{"compound": "V2FeTa", "space_group": "P63/mmc", "method": "ML-r2SCAN", "elastic constant C13 [GPa]": 103}
{"compound": "CaMgO2", "space_group": "C2/m", "method": "ML-r2SCAN", "elastic constant C13 [GPa]": 65}